crystal; method; remark; result
Sb2Te(0001) [P-3m1] on a BN(0001) [P6_3/mmc] substrate; ML-r2SCAN+rVV10 with HSE06 band edges; this method failed a lab check; n-type barrier height 3.0 eV
AlxGa1−xSb (x = 0.3125)/In0.25Al0.75As0.5625Sb0.4375 interface, pseudomorphic on InP(001); ML-HSE06+SOC; this method failed a lab check; valence band offset (Al0.3125Ga0.6875Sb relative to In0.25Al0.75As0.5625Sb0.4375) 0.7 eV